Approximate values: calculated results with some random noise added.

Modelling the In0.25Ga0.75As/GaAs(001) heterostructure with an interfacial As atom replaced by S (1.56×10¹⁴ atoms/cm²) with approximate r²SCAN, one finds that the impurity energy difference (In0.25Ga0.75As bulk minus GaAs bulk) is -0.2 eV.
Approximate r²SCAN puts the partition energy ΔE (in Si − in Si0.75Ge0.25) for bismuth occupying germanium or silicon sites at the interface of silicon grown on (001)-oriented Si0.75Ge0.25 (1.66×10¹⁴ atoms/cm²) (remark: the alloy is an ordered stand-in) at -0.10 eV.
Entry for Br as an interstitial at the interface of Ge on Si(111) (1.95×10¹⁴ per cm²) (remark: another sort of site lies lower): approximate r²SCAN E(impurity in Ge) − E(impurity in Si) = about -0.7 eV.
The impurity energy difference (Al0.25Ga0.75N bulk minus GaN bulk) that approximate r²SCAN assigns to the Al0.25Ga0.75N/GaN(0001) heterostructure with an interfacial N atom replaced by Se (2.85×10¹⁴ atoms/cm²) is 0.17 eV.
The approximate HSE number for the site energy inside Si0.5Ge0.5 with respect to that inside Ge of the Si0.5Ge0.5/Ge(001) interface containing Li interstitials (1.55×10¹⁴ atoms/cm²) (remark: the alloy is an ordered stand-in) is about -0.15 eV.
The impurity energy difference (Al0.25Ga0.75N bulk minus GaN bulk) for Cd substituting for Al or Ga at the Al0.25Ga0.75N/GaN(0001) interface (2.85×10¹⁴ atoms/cm²), according to approximate r²SCAN, is about 0.00 eV.
Next is Cl as an interstitial at the interface of Ge on Si(110) (1.59×10¹⁴ per cm²) (remark: another sort of site lies lower), where approximate r²SCAN puts the E(impurity in Ge) − E(impurity in Si) at -0.2 eV.
